Surrogate-model predictions

formula, case, theory, result
zinc-blende SiC, tellurium atom occupying a carbon site beside arsenic in place of one carbon atom, ML-HSE06, neutral binding energy -0.74 eV
polar orthorhombic HfO2, C_int^+2, estimated r2SCAN, hopping barrier for long-range diffusion 1.07 eV
θ-Al2O3, first-neighbour pair formed by substitutional Mo on the Al site and a single Be interstitial, ML-predicted HSE06, binding energy (attraction positive) for Mo_Al(0) + Be_i(0) → Mo_Al–Be_i(0) 1.4 eV